Values estimated by a neural network for real and hypothetical materials (not first-principles results).

hexagonal Hf$_9$Ti$_6$Si$_3$P$_8$Ir$_{10}$ (P$\bar{6}$2m) was studied in ML-r2SCAN meta-GGA, where its imaginary part of the interband dielectric function at 3 eV equals 17.5. Within ML-r2SCAN meta-GGA, tetragonal CoNiRh$_4$Al$_2$ (P4/mmm) is found to have an imaginary part of the interband dielectric function at 3 eV of 15.9. tetragonal CaPd$_2$Si$_3$ (I4/mmm) was studied in ML-r2SCAN meta-GGA, where its imaginary part of the interband dielectric function at 3 eV equals 8.0. Within ML-r2SCAN meta-GGA, orthorhombic Sb$_4$GaSn$_5$ (Immm) is found to have an imaginary part of the interband dielectric function at 3 eV of 7.77. Within ML-r2SCAN meta-GGA, hexagonal TbFe4B (P6/mmm) is found to have an imaginary part of the interband dielectric function at 3 eV of 14.1. YIr2Al2 (P4/nmm) was studied in ML-r2SCAN meta-GGA, where its imaginary part of the interband dielectric function at 3 eV equals 14.0. rhombohedral Ti$_2$GeAs (R$\bar{3}$m) was studied in ML-r2SCAN meta-GGA, where its imaginary part of the interband dielectric function at 3 eV equals 15.4. Within ML-r2SCAN meta-GGA, tetragonal Ca$_3$Mg$_3$Sc$_6$Zn$_2$Rh$_4$ (P$\bar{4}$m2) is found to have an imaginary part of the interband dielectric function at 3 eV of 10.8. Within ML-r²SCAN+rVV10, monoclinic Sc$_6$Sb$_2$Te$_3$S (C2/m) is found to have an imaginary part of the interband dielectric function at 3 eV of 8.9. Within ML-r2SCAN meta-GGA, SrYSi3 (Cmcm) is found to have an imaginary part of the interband dielectric function at 3 eV of 11.0. tetragonal Pd$_{12}$ZnBi$_3$ (P4/mmm) was studied in ML-r2SCAN meta-GGA, where its imaginary part of the interband dielectric function at 3 eV equals 13.5. cubic Laves phase EuPt$_2$ was studied in ML-r2SCAN meta-GGA, where its imaginary part of the interband dielectric function at 3 eV equals 12.2. tetragonal Mg$_4$TiZn$_5$ (P4/mmm) was studied in ML-r2SCAN meta-GGA, where its imaginary part of the interband dielectric function at 3 eV equals 12.3. hexagonal Ga$_8$B$_4$Mo$_3$Ir$_3$ (P$\bar{6}$m2) was studied in ML-r2SCAN meta-GGA, where its imaginary part of the interband dielectric function at 3 eV equals 17.8. orthorhombic Ni$_3$CuAl$_2$ (Cmmm) was studied in ML-r2SCAN meta-GGA, where its imaginary part of the interband dielectric function at 3 eV equals 8.4. orthorhombic Ti$_{15}$W (Cmmm) was studied in ML-r2SCAN meta-GGA, where its imaginary part of the interband dielectric function at 3 eV equals 17.8. Within ML-r2SCAN meta-GGA, monoclinic Sr$_3$Pd$_3$Al (C2/m) is found to have an imaginary part of the interband dielectric function at 3 eV of 6.84. Y4RhAgCu2 (R-3m) was studied in ML-r2SCAN meta-GGA, where its imaginary part of the interband dielectric function at 3 eV equals 7.46. Within ML-r2SCAN meta-GGA, monoclinic Zr$_2$V$_3$Si$_4$ (P2$_1$/c) is found to have an imaginary part of the interband dielectric function at 3 eV of 13.9. Within ML-r2SCAN meta-GGA, tetragonal Gd$_2$Ag$_3$ZnAl$_4$ (P$\bar{4}$m2) is found to have an imaginary part of the interband dielectric function at 3 eV of 12.4. orthorhombic ZrSiSe (Pnma) was studied in ML-r²SCAN+rVV10, where its imaginary part of the interband dielectric function at 3 eV equals 15.1. Within ML-r2SCAN meta-GGA, monoclinic Y$_6$TeSe$_3$S$_2$ (C2/m) is found to have an imaginary part of the interband dielectric function at 3 eV of 2.28. tetragonal MgPd$_2$Pt$_5$ (I4/mmm) was studied in ML-r2SCAN meta-GGA, where its imaginary part of the interband dielectric function at 3 eV equals 11.7. Within ML-r2SCAN meta-GGA, orthorhombic Hf$_3$In$_4$Sn$_4$ (Immm) is found to have an imaginary part of the interband dielectric function at 3 eV of 20.1.